Estimates from a network trained on simulations for real and hypothetical materials (not simulated directly)

Calculations on orthorhombic K₂Ge₂O₅ (Cmcm) with ML-HSE yield a static dielectric constant of 7.1.